Estimates, from a fitted model

Slide 4: Cu2YTaO6 at a glance
ML-estimated bulk modulus: 110 GPa
> what's the room-temperature ML-estimated bulk modulus B of Dy2ZnLu2O7?
152 gigapascals